These calculated values have been blurred a little, so none is exact

A chlorine dopant on a sulfur site paired with a chlorine dopant on a sulfur site (Cl$_{S}$–Cl$_{S}$) in 2H-S$_2$W in P6$_3$/mmc, #194 was studied in approximate HSE06, where its binding energy (positive if they attract) (Cl_S(0) + Cl_S(0) → Cl_S–Cl_S(0)) equals 0.04 eV.

A phosphorus dopant on a silicon site paired with a hydrogen interstitial defect (P$_{Si}$–H$_{i}$) in orthorhombic N$_2$OSi$_2$ in Cmc2$_1$, #36 was studied in approximate HSE06, where its binding energy (positive if they attract) (Fermi level at mid-gap) equals 0.63 eV.

Within approximate HSE06, a chlorine dopant on an oxygen site paired with a hafnium dopant on a zirconium site (Cl$_{O}$–Hf$_{Zr}$) in monoclinic O$_2$Zr in P2$_1$/c, #14 is found to have a binding energy (positive if they attract) (Cl_O(0) + Hf_Zr(0) → Cl_O–Hf_Zr(0)) of -0.04 eV.

Within approximate HSE06, Al on Sn's site next to In on Sn's site in rutile SnO2 in P42/mnm is found to have a binding energy (positive if they attract) (Fermi level at mid-gap) of -0.27 eV.

Cd on In's site next to Sn on In's site in zinc-blende InP in F-43m was studied in approximate HSE06, where its binding energy (positive if they attract) (between neutral defects) equals 1.54 eV.

P on Ge's site next to interstitial H in zinc-blende SiGe in F-43m (an ordered alloy) was studied in approximate HSE06, where its binding energy (positive if they attract) (Fermi level at the valence band's top) equals -0.07 eV.

A magnesium dopant on a gallium site paired with the gallium vacancy (Mg$_{Ga}$–V$_{Ga}$) in zinc-blende GaP in F$\bar{4}$3m, #216 was studied in approximate HSE06 (remark: Mg_Ga–v_Ga(0) can rearrange into a lower defect; Mg_Ga–v_Ga can rearrange into a lower defect; v_Ga can rearrange into a lower defect), where its binding energy (positive if they attract) (Mg_Ga(-1) + v_Ga(0) + h⁺ → Mg_Ga–v_Ga(0)) equals 1.03 eV.

The hafnium vacancy paired with the oxygen vacancy (V$_{Hf}$–V$_{O}$) in monoclinic HfO$_4$Zr in Pc, #7 (an ordered alloy) was studied in approximate HSE06 (remark: the host may rearrange around v_Hf–v_O(0); v_Hf(0) can rearrange into a lower defect; the host may rearrange around v_Hf(0); v_Hf can rearrange into a lower defect), where its binding energy (positive if they attract) (between neutral defects) equals 6.01 eV.

Within approximate HSE06, a lanthanum dopant on a hafnium site paired with a tin dopant on a hafnium site (La$_{Hf}$–Sn$_{Hf}$) in monoclinic HfO$_2$ in P2$_1$/c, #14 is found to have a binding energy (positive if they attract) (between neutral defects) of 0.25 eV.

A vacancy of O next to a vacancy of O in θ-Al2O3 in C2/m was studied in approximate HSE06, where its binding energy (positive if they attract) (v_O(0) + v_O(0) → v_O–v_O(0)) equals 0.54 eV.

Within approximate HSE06, a silicon-on-nitrogen antisite defect paired with a titanium dopant on a silicon site (Si$_{N}$–Ti$_{Si}$) in β-N$_4$Si$_3$ is found to have a binding energy (positive if they attract) (Si_N(+2) + Ti_Si(0) + h⁺ → Si_N–Ti_Si(+3)) of 3.38 eV.

Within approximate HSE06, an aluminum dopant on a titanium site paired with a fluorine dopant on an oxygen site (Al$_{Ti}$–F$_{O}$) in rutile O$_2$Ti (remark: sensitive to the host's soft mode) is found to have a binding energy (positive if they attract) (Al_Ti(-1) + F_O(0) → Al_Ti–F_O(-1)) of 0.18 eV.

A beryllium dopant on a gallium site paired with a silicon dopant on a gallium site (Be$_{Ga}$–Si$_{Ga}$) in α-GaN was studied in approximate HSE06, where its binding energy (positive if they attract) (Fermi level at mid-gap) equals 0.88 eV.

A gallium dopant on a silicon site paired with an oxygen interstitial defect (Ga$_{Si}$–O$_{i}$) in 4H-CSi was studied in approximate HSE06, where its binding energy (positive if they attract) (Ga_Si(0) + O_i(+1) → Ga_Si–O_i(+1)) equals 1.41 eV.

Bi on Si's site next to interstitial F in diamond cubic Si in Fd-3m was studied in approximate HSE06, where its binding energy (positive if they attract) (Bi_Si(+1) + F_i(-1) → Bi_Si–F_i(0)) equals 1.06 eV.

A lithium dopant on a zinc site paired with a tungsten dopant on an indium site (Li$_{Zn}$–W$_{In}$) in monoclinic GaInO$_4$Zn in P2/m, #10 (an ordered alloy) was studied in approximate HSE06 (remark: W_In(+3) may not be converged), where its binding energy (positive if they attract) (Fermi level at mid-gap) equals 0.89 eV.